formula; space group; theory; elastic constant (C33) [GPa]
Pt3OsSr4; Pm, monoclinic; ML-DFT-r2SCAN; 78
Y3Mg2SAu2In; Amm2, orthorhombic; ML-DFT-r2SCAN; 119
CrBiBO5; C2/c, monoclinic; ML-r2SCAN+U; 290
W4Co7FeZn4; Cmcm, orthorhombic; ML-DFT-r2SCAN; 300
Zr4Zn6B3Os3; R-3c; ML-DFT-r2SCAN; 301
Ba2Al4Fe5Co5; I4/mmm; ML-DFT-r2SCAN; 78
GaAu4Sc3; P4/mmm, tetragonal; ML-DFT-r2SCAN; 138
Gd5HfSi3B6Ru5; Cmmm, orthorhombic; ML-DFT-r2SCAN; 256
Zn10YCa; Pmmm, orthorhombic; ML-DFT-r2SCAN; 145
Be2La2GeO7; P-1, triclinic; ML-DFT-r2SCAN; 233
Au7Ir2; P-31m, trigonal; ML-DFT-r2SCAN; 238
O18H12N6NiS4; P-1, triclinic; ML-r2SCAN+rVV10; 50
FeMnYHf; Amm2, orthorhombic; ML-DFT-r2SCAN; 125
BiSnNi2Ti2; P63mc, hexagonal; ML-DFT-r2SCAN; 179
BiIn7Sb2Te12; Cm, monoclinic; ML-r2SCAN+rVV10; 42
Ir3Cr3Al4CaBa; C2, monoclinic; ML-DFT-r2SCAN; 123
Pt2Ni3Zn3Sr8; Cm, monoclinic; ML-DFT-r2SCAN; 44
BaThSi3O9; P-6c2; ML-DFT-r2SCAN; 163
Cu6Al; R-3; ML-DFT-r2SCAN; 265
Ga2AgTa; P4/mmm, tetragonal; ML-DFT-r2SCAN; 210
RhGaFeCuO5; Cmc21, orthorhombic; ML-r2SCAN+U+rVV10; 263
Cr3VSb2P6O24; C2/m, monoclinic; ML-r2SCAN+U; 129
TaSbSe; Pmn21, orthorhombic; ML-DFT-r2SCAN; 195
Ni3Ge8PdPtAu3; Cmm2; ML-DFT-r2SCAN; 200
FeZnAsO6; P-31c, trigonal; ML-DFT-r2SCAN; 192
Rb12Hg2As2Se11; R-3; ML-r2SCAN+rVV10; 28
NH6VAs2O6; Cmc21, orthorhombic; ML-r2SCAN+U+rVV10; 60
TiMn; Amm2; ML-DFT-r2SCAN; 159
NbFeMg; Imma; ML-DFT-r2SCAN; 185
CuBCl4; I-43m; ML-r2SCAN+rVV10; 28
Ni14CuCaO16; Pmmm, orthorhombic; ML-DFT-r2SCAN; 328
DyPt3Sc4; R-3m, rhombohedral; ML-DFT-r2SCAN; 146